Note: every value here is a machine-learned estimate of the named method's result; none was calculated or measured. Some random noise has been added.

The surrogate r2SCAN+rVV10 value of the relaxed work of separation (cost per unit area of detaching the film, with the impurity on the more favourable face) for the Bi(0001)/B-ended aluminium diboride-type ZrB2(0001) stack with O at 2.14 monolayer coverage between the layers (remark: this method has passed no lab check, and failed one on pairs that react) is about 0.5 J/m².
If surrogate HSE06 is used for Cr at an interstitial site immediately neighbouring a vacancy on the Se sublattice in bulk 2H-WSe2, the resulting binding energy (drop in energy from two distant neutral defects to one neutral pair) is about 1.8 eV.
The trap binding energy (last interstitial only, all species neutral, positive if trapped) that surrogate HSE06 assigns to the S_i defect attached to a dopant-vacancy complex of composition Bi4V in Si is about 0.4 eV.
The surrogate r2SCAN best-site segregation energy (interface minus semiconductor interior) for Al at an interstitial site where TiSi2 meets SiGe(110) (remark: an idealized interface) is -2.2 eV.
The entry for an interface between CoSi (FeSi type) and Ge(001) containing B substituting for Ge (remark: an idealized interface) records the surrogate r2SCAN interfacial segregation energy (energy at the preferred interface site, taking the semiconductor interior as zero) as -0.50 eV.
Surrogate HSE06 | a complex of a single Al atom replacing Si and the Mn_i defect at nearest-neighbour separation in SiGe, ordered as zinc blende (the real alloy is random) | binding energy (neutral pair relative to its separate neutral parts, positive if bound) | about 1.5 eV
Question: For a single H interstitial bound to the Zn3V complex in germanium (remark: all defects neutral), what is the incremental interstitial binding energy in surrogate HSE06? Answer: about 2.1 eV.
Here the dopant segregation energy (positive if the dopant prefers the semiconductor interior to every interface site) for Sb substituting for Si placed at the Fe3Si-on-Si(111) interface (remark: an idealized interface) is given by surrogate r2SCAN as about -0.9 eV.
Using surrogate r2SCAN, we find that the segregation energy per dopant atom for the amorphous Zr0.7La0.3O1.85/Si(001) interface with the O_i defect (remark: an idealized interface; a learned potential made the glass) is -1.20 eV.
The table lists the surrogate HSE06 neutral-state binding energy for the P-on-Si substitution immediately neighbouring F on the Ge sublattice in SiGe (F-43m) as about 1.34 eV.
Checked the surrogate r2SCAN segregation energy per dopant atom for an extra N atom between lattice sites at the interface of La on Ge(001) (remark: an idealized interface) and got about -4.51 eV.
For the nearest-neighbour pair of the N-on-O substitution and the Sn_Y substitutional defect in Y2O3 (Ia-3), surrogate HSE06 gives the neutral complex binding energy as 4.2 eV.
We report the surrogate HSE06 pair binding energy (energy of the isolated neutral defects minus that of the neutral pair) for Li substituting for Zn immediately neighbouring an extra Nb atom between lattice sites in crystalline InGaZnO4, with Ga and Zn ordered in rows as 5.2 eV.
Next is the nearest-neighbour configuration of one Na atom in place of a host Ge atom and the Fe interstitial in germanium (remark: all defects neutral), where surrogate HSE06 puts the defect-pair binding energy at 2.01 eV.
Based on surrogate HSE06, the pair binding strength (energy by which the neutral pair lies below its separate neutral constituents) for a vacancy on the F sublattice and an empty Ca lattice site on neighbouring sites in fluorite CaF2 is estimated at about 5.8 eV.
The segregation energy (minimum dopant energy over interface sites minus its energy within the semiconductor) for Sn on the Si sublattice at the Si(111) face beneath a layer of PdCu3 (remark: an idealized interface), according to surrogate r2SCAN, is -0.7 eV.
